Estimates, from a fitted model

For each compound: ML-estimated band gap [electron-volts]; ML-estimated highest zone-centre phonon frequency [cm^-1]
Zn0.99Al0.04Sb0.01Se0.96: 2.6, 279
Cs2KBr2I: 6.0, 113
CsCeTeSe: 2.2, 171
Sr3Tl3GeSb3S11: 2.1, 377
V4Ga2O13: 2.5, 1001
Tl4Ge5Se12: 1.7, 296
TlLiTe2: 0.54, 314
K0.5Rb1.5Hg3Sn2S8: 2.4, 388